Compound; Space group; System; Theory; Median τph (heat carriers) [ps]
Na2SnF6; No. 136; for T = 300 K; ML-r2SCAN meta-GGA; 4.3